Compound & Symmetry & Theory & Static εr \\
\hline
Al₃Ga₄GdO₁₂ & R32, rhombohedral & ML-r2SCAN meta-GGA & 16 \\
CuGd₃O₆ & Amm2, orthorhombic & ML-r2SCAN+U and HSE06 & 15 \\
Cs3Rb3PbSe4 & P3m1 & ML-r2SCAN+rVV10 & 9 \\
Ba3MgGe2O8 & P-3 & ML-r2SCAN meta-GGA & 16 \\
MoO₈Ti₂V₂ & P1, triclinic & ML-r2SCAN+U, with PBEsol+U's ε∞ & 26 \\
S₇Sb₂Zr₂ & Imm2, orthorhombic & ML-r2SCAN and r2SCAN+rVV10 & 23 \\
HgLaMgO₆Ta & Pc, monoclinic & ML-r2SCANh & 30 \\
AlB₃Ba₂O₁₂Zr₂ & Cm, monoclinic & ML-r2SCAN meta-GGA & 13 \\